| Compound | Space group | Case | Theory | Remark | Result |
|---|---|---|---|---|---|
| crystalline Mo3HfN4/a-Al2O3, with 2 interfacial O atoms per nm² | - | - | ML-DFT (r2SCAN) | a learned potential made the glass | work of adhesion Wad for rigid separation 2.9 J m-2 |
| RbAu6S6Br3 | R-3m | - | ML-r2SCAN+rVV10 | - | effective mass of holes 1.3 m_0 |
| Bi(TeO3)I | Pnma | - | ML-r2SCAN+D4 | - | bulk elastic modulus 26 GPa |
| Sc5Ti5Ga4Te4 | Fm-3m | - | ML-r2SCAN+rVV10 | - | intraband plasma frequency 1.5 eV |
| melt-quenched amorphous Zr57Zn37Co6 | - | - | ML-DFT (r2SCAN) | a learned potential made the glass | density (d) 7.0 g cm⁻³ |
| GdSi3O | P2_1/m | - | ML-r2SCAN+rVV10 | - | G 56 GPa |
| glassy S42As39Ga19 | - | - | ML-r2SCAN with HSE06's shift | a learned potential made the glass; this method failed a lab check | predicted E_Tauc 1.4 eV |
| Nb4BN2 | I4/mmm | (1 0 0)-oriented surface | an ML model of the study of adsorption in HSE06 (starting from r2SCAN's structures) | - | hybrid-DFT (HSE06) adsorption energy for *N -2.5 eV |
| Ta2Si/GaSb (001) contact | - | - | ML-DFT (r2SCAN) | - | γ_int 1.4 J m-2 |
| glassy Si0.73Y0.27O0.97N0.6 | - | - | ML-hybrid DFT (HSE06) | a learned potential made the glass | predicted energy gap including band tails 4.5 eV |
| La2NbO5 | I4/m | (321) surface, from the bulk band edges | ML-hybrid DFT (HSE06) | - | IP 5.7 eV |
| Y3ScNb6Ge8 | Pmmn | neutral Y monovacancy, Y-rich | ML-DFT (r2SCAN) | - | ΔEf 3.7 eV |
| BaSiO3 (001) on top of YInO3 (10-10) | - | - | ML-r2SCAN+rVV10 | this method failed a lab check | separation work 1.3 J m-2 |
| Ni2(PO4)(OH) | Pnnm | - | ML-r2SCAN+U | without LO-TO splitting | top zone-centre optical mode 3593 cm-1 |
| MnTe (0001) on top of ThRh3 (111) | - | - | ML-r2SCAN+rVV10 | this method failed a lab check | separation work 2.2 J m-2 |
| amorphous Si50Al33La10Y7 oxide | - | - | ML-DFT (r2SCAN) | a learned potential made the glass | formation energy per atom (ΔEf) -3.1 eV/atom |